Estimates for ideal, clean interfaces

compound  theory  remark  work of separation [J/m²]
I4/mcm Ta2Ni(211) on Pm-3m HoHg(110)  surrogate r2SCAN+rVV10  -  3.15
monoclinic Nb2O5(100) on α-CaF2(110)  surrogate r2SCAN+rVV10  -  0.82
hexagonal HfB2(11-20) on orthorhombic Pd3S(111)  surrogate r2SCAN+rVV10  -  4.25
CuPd(110) on HfO2(110) (polar orthorhombic hafnia structure)  surrogate r2SCAN+rVV10  this method failed a lab check: a work of adhesion's change between two substrates  1.62
cementite-type Cr3C(011) on cubic ZnS(100)  surrogate r2SCAN+rVV10  this method failed a lab check: work of separation  2.33
orthorhombic Sr3Sn2O7(100) on cubic Co3O4(100)  surrogate r2SCAN+rVV10  -  2.06
cubic YPt3(110) on monoclinic CuAl(001)  surrogate r2SCAN+rVV10  -  4.7
rhombohedral Ni3S2(10-11) on bct In(101)  surrogate r2SCAN+rVV10  -  1.12
Fm-3m PaAs(100) on P-62m SrAs(10-10)  surrogate r2SCAN+rVV10  this method failed a lab check: work of separation  1.23
Ir(001) on Mo2C(111) (ζ-Fe2N structure)  surrogate r2SCAN+rVV10  this method has passed no lab check, and failed one on pairs that react  4.63
P6222 NbSi2(0001) on R-3c Al2O3(0001)  surrogate r2SCAN+rVV10  this method failed a lab check: work of separation  1.57
α-Co2Si(001) on hexagonal MoP(10-10)  surrogate r2SCAN+rVV10  -  3.08
Pm-3m NdB6(111) on Pnnm FeP2(001)  surrogate r2SCAN+rVV10  this method failed a lab check: work of separation  2.15
P6/mmm YCu5(11-21) on P6222 NbGe2(0001)  surrogate r2SCAN+rVV10  -  3.04
I4/mcm Zr2Si(101) on Imma BaAg2(112)  surrogate r2SCAN+rVV10  -  1.82
hexagonal MnBi(10-10) on rutile-type CoF2(101)  surrogate r2SCAN+rVV10  this method failed a lab check: work of separation  0.91